Output of a DFT surrogate for possibly hypothetical materials (not simulated directly):

Hg(OH)F (mercury(II) hydroxide fluoride) (P1, #1) by ML-r²SCAN0 -> high-frequency relative permittivity 3.01